Surrogate-model predictions

According to ML-estimated HSE06, interstitial palladium (Pd_i) diffusion in gallium phosphide (q=+2) has a migration barrier of 0.86 eV.
At the ML-predicted r²SCAN level, interstitial vanadium diffusion in germanium (q=0) shows a migration barrier of 0.84 eV.
At the ML-r²SCAN level, Fe migration by the interstitial mechanism in SnO2 (P42/mnm) (rutile, charge 0) shows a migration barrier of 0.41 eV.
According to estimated r²SCAN, interstitial palladium (Pd_i) diffusion in cadmium telluride (q=+1) has a migration barrier of 0.31 eV.
According to estimated r²SCAN, interstitial phosphorus (P_i) diffusion in hafnia (Pca21) (polar orthorhombic, q=+1) has a migration barrier of 1.37 eV.
At the surrogate r²SCAN level, interstitial lanthanum (La_i) diffusion in scandia (Ia-3) (bixbyite, q=+3) shows a migration barrier of 2.33 eV.
At the estimated r²SCAN level, interstitial beryllium (Be_i) diffusion in aluminum arsenide (q=+2) shows a migration barrier of 0.7 eV.
At the estimated r²SCAN level, interstitial hafnium (Hf_i) diffusion in titanium dioxide (I41/amd) (anatase, q=+2) shows a migration barrier of 1.73 eV.
According to ML-estimated r²SCAN, migration of the S_Si–V_Si pair in silicon carbide (P63mc) (4H, q=0) has a migration barrier of 5.21 eV.
At the estimated r²SCAN level, interstitial carbon (C_i) diffusion in silica (P3221) (α-quartz, q=-2) shows a migration barrier of 1.98 eV.
At the surrogate HSE06 level, interstitial silicon (Si_i) diffusion in gallium antimonide (q=+2) shows a migration barrier of 1.02 eV.
According to estimated r²SCAN, migration of the Ta_B–V_B pair in boron arsenide (F-43m) (zinc-blende, q=-1) has a migration barrier of 3.74 eV.
At the estimated HSE06 level, migration of the C_O–V_O pair in zirconium dioxide (P42/nmc) (tetragonal, q=-2) shows a migration barrier of 2.72 eV.
At the surrogate r²SCAN level, migration of the Mo_Au–V_Au pair in gold shows a migration barrier of 0.55 eV.
At the surrogate HSE06 level, interstitial iron (Fe_i) diffusion in ordered Si0.5Ge0.5 (F-43m) (ordered zinc-blende, q=+3) shows a migration barrier of 0.98 eV.
At the ML-estimated r²SCAN level, interstitial titanium (Ti_i) diffusion in copper(I) oxide (Pn-3m) (cuprite, q=+2) shows a migration barrier of 0.89 eV.
At the surrogate r²SCAN level, interstitial tellurium (Te_i) diffusion in ordered Hf0.5Zr0.5O2 (Pc) (ordered ferroelectric, q=+2) shows a migration barrier of 1.52 eV.
At the ML-r²SCAN level, migration of the Be_Ta–V_Ta pair in tantalum nitride (P-6m2) (WC-type) shows a migration barrier of 2.93 eV.
At the ML-estimated r²SCAN level, interstitial niobium (Nb_i) diffusion in disilicon dinitride oxide (Cmc21) (orthorhombic, q=+3) shows a migration barrier of 1.05 eV.
According to ML-predicted r²SCAN, interstitial beryllium (Be_i) diffusion in magnesium oxide (q=0) has a migration barrier of 1.77 eV.
At the ML-predicted r²SCAN level, Be migration by the vacancy mechanism in BN (F-43m) (zinc-blende, on B's site, paired with a vacancy of B, charge -4) shows a migration barrier of 3 eV.
At the surrogate r²SCAN level, I migration by the vacancy mechanism in SnO (P4/nmm) (tetragonal, on O's site, paired with a vacancy of O, charge +1) shows a migration barrier of 2.18 eV.
According to ML-r²SCAN, interstitial chromium (Cr_i) diffusion in carbon (Fd-3m) (diamond-cubic, q=0) has a migration barrier of 2.87 eV.
According to ML-predicted HSE06, interstitial oxygen (O_i) diffusion in indium phosphide (q=-2) has a migration barrier of 1.82 eV.